Neural-network predictions for known or invented materials:

Within ML-hybrid DFT (HSE06), Tl<sub>2</sub>In<sub>3</sub>Bi<sub>3</sub>O<sub>12</sub> (P-1, no. 2) is found to have an estimated electronic band gap of 2.73 eV. Rh (001) on TiC (110) was studied in ML-r2SCAN+rVV10 (remark: this method failed a lab check), where its work of separation (WoS) equals 5.43 J m-2. Within ML-r2SCAN with HSE06 band edges, H-terminated diamond (111) contacted by Hf<sub>5</sub>Si<sub>3</sub> (remark: this method failed a lab check) is found to have an electron Schottky barrier of 4.72 eV. K<sub>4</sub>GeSe<sub>4</sub> (P4<sub>2</sub>/nmc, no. 137) was studied in ML-r2SCAN+rVV10, where its incompressibility equals 20.1 GPa. Within ML-r2SCAN+rVV10, SrPtO<sub>3</sub> (0001) (P6<sub>3</sub>/mmc, no. 194) is found to have an E<sub>vac</sub> − E<sub>VBM</sub> of 4.10 eV. a TiAl<sub>3</sub> (001)/SnO<sub>2</sub> (110) stack was studied in ML-r2SCAN+rVV10 (remark: this method failed a lab check), where its work of interfacial separation equals 2.62 J m-2. Within ML-DFT (r2SCAN), amorphous SiO2/HfO2 with an oxide layer of 75% Sc and 25% Ca (remark: a learned potential made the glass; this method failed a lab check; the HfO2 is largely crystalline) is found to have a ΔV<sub>T</sub> of -0.333 V. Ac<sub>2</sub>O<sub>2</sub>Te (I4/mmm, no. 139) was studied in ML-r2SCAN+rVV10, where its incompressibility equals 69 GPa. a-FeNbB (atomic ratio Fe:Nb:B = 44:11:45) was studied in ML-DFT (r2SCAN) (remark: a learned potential made the glass; the modulus is about 15% above a fully relaxed glass's), where its elastic modulus (E) equals 231 GPa. Within ML-DFT (r2SCAN), Rh<sub>2</sub>Ni<sub>5</sub> (112) (C2/m, no. 12) is found to have a work function φ of 4.92 eV. The (001) surface of GeNi2Sn2 (I4/mmm) was studied in ML-DFT (r2SCAN), where its work function φ equals 4.35 eV. FeCoNi<sub>3</sub> (I4mm, no. 107) was studied in ML-DFT (r2SCAN), where its Drude plasma energy ħΩ_p equals 6.58 eV. Within an ML model of a dielectric-dependent hybrid + SOC, the LaGaO<sub>3</sub>/Bi<sub>0.5</sub>La<sub>0.5</sub>GaO<sub>3</sub> heterojunction grown on La<sub>0.5</sub>Y<sub>0.5</sub>Ga<sub>0.25</sub>Sc<sub>0.75</sub>O<sub>3</sub>(001) (remark: this method failed a lab check) is found to have a conduction band step from LaGaO<sub>3</sub> to La<sub>0.5</sub>Bi<sub>0.5</sub>GaO<sub>3</sub> of -0.79 eV. Within an ML model of the study of adsorption in HSE06+D4 (starting from r2SCAN+rVV10's structures), ZrNbIr<sub>6</sub> (111) (P4/mmm, no. 123) is found to have an E<sub>ads</sub> of CO (HSE06+D4) of -2.67 eV. Within ML-hybrid DFT (HSE06), K<sub>3</sub>YAc<sub>2</sub>Se<sub>6</sub> (C2/m, no. 12) is found to have an estimated electronic band gap of 3.18 eV. The (310) surface of HBr (Cmc21) was studied in ML-r2SCAN+rVV10, where its γ<sub>surf</sub> equals 0.12 J m-2. Within ML-r2SCAN+rVV10 with HSE06 band edges, Ta (110) on LaAlO<sub>3</sub> (10−14) is found to have an electron Schottky barrier of 1.11 eV. NbB on AlAs(001) was studied in ML-r2SCAN with HSE06 band edges (remark: this method failed a lab check), where its electron Schottky barrier equals 0.89 eV. Within ML-r2SCAN+rVV10, Al<sub>2</sub>GeO<sub>5</sub> (201) (Cc, no. 9) is found to have an E<sub>vac</sub> − E<sub>VBM</sub> of 7.49 eV. Within ML-DFT (r2SCAN), Ca<sub>2</sub>Bi<sub>2</sub>O<sub>5</sub> (Pnma, no. 62) (remark: without LO-TO splitting) is found to have a top zone-centre optical mode of 655 1/cm. TlGa<sub>2</sub>P<sub>3</sub> (Cc, no. 9) was studied in ML-r2SCAN+rVV10 (remark: without LO-TO splitting), where its top zone-centre optical mode equals 373 1/cm. RhNiGeSi<sub>2</sub> (P3m1, no. 156) was studied in ML-hybrid DFT (HSE06), where its estimated electronic band gap equals 0.00 eV. Within ML-hybrid DFT (HSE06), CdAl<sub>2</sub>Se<sub>4</sub> (I-4, no. 82) is found to have an estimated electronic band gap of 3.11 eV. Sr<sub>5</sub>Si<sub>2</sub>N<sub>6</sub> (11-1) (C2/c, no. 15) was studied in ML-DFT (r2SCAN), where its E<sub>vac</sub> − E<sub>VBM</sub> equals 2.07 eV. Within ML-r2SCAN+rVV10 with HSE06 band edges, a Mo<sub>3</sub>Si (111) contact to BaTiF<sub>6</sub> (11-20) (remark: this method failed a lab check) is found to have an electron Schottky barrier of 0.45 eV. Mg<sub>3</sub>V<sub>2</sub>N<sub>5</sub> (P2<sub>1</sub>, no. 4) was studied in ML-DFT (r2SCAN), where its incompressibility equals 138 GPa. Within ML-r2SCAN+rVV10 with HSE06 band edges, monolayer MoSSe (Se side down) on Pb(100) (remark: this method failed a lab check) is found to have an electron Schottky barrier of 0.64 eV. 6H-SiC (0001) contacted by Nb<sub>5</sub>Si<sub>3</sub> was studied in ML-r2SCAN with HSE06 band edges (remark: this method failed a lab check), where its electron Schottky barrier equals 1.03 eV. Within ML-HSE06 + SOC, the In<sub>0.4375</sub>Ga<sub>0.5625</sub>As<sub>0.9375</sub>Sb<sub>0.0625</sub>/In<sub>0.625</sub>Al<sub>0.375</sub>As<sub>0.8125</sub>P<sub>0.1875</sub> heterojunction grown on InP(110) (remark: this method failed a lab check) is found to have a conduction band step from In<sub>0.4375</sub>Ga<sub>0.5625</sub>As<sub>0.9375</sub>Sb<sub>0.0625</sub> to In<sub>0.625</sub>Al<sub>0.375</sub>As<sub>0.8125</sub>P<sub>0.1875</sub> of 0.43 eV. Within ML-DFT (r2SCAN), a-GeAsTeSe (atomic ratio Ge:As:Te:Se = 26:19:7:48) (remark: a learned potential made the glass) is found to have a static dielectric constant ε<sub>0</sub> of 11.7. a-InSiTeSe (atomic ratio In:Si:Te:Se = 69:8:9:14) was studied in ML-r2SCAN+rVV10 (remark: a learned potential made the glass), where its elastic modulus (E) equals 39.4 GPa. Within ML-r2SCAN+rVV10, Sr<sub>2</sub>SnS<sub>3</sub> (P-3m1, no. 164) is found to have a hole mass of 0.73 m0.